# A fitted model's guesses (not simulated directly)

hexagonal Y₄Mn₄FeCo₃Ge₅ (P-6m2) by ML-r2SCAN meta-GGA => E_coh 4.45 eV atom⁻¹
monoclinic K₃Cr₂Ni₃Cl₃O₂₃ (Pm) by ML-r2SCAN meta-GGA => abs(d_h) 2.15 pC/N